Se4Sb8TiO5 [#15]
functional: ML-r²SCAN+U+rVV10
electron band mass: 0.45 m0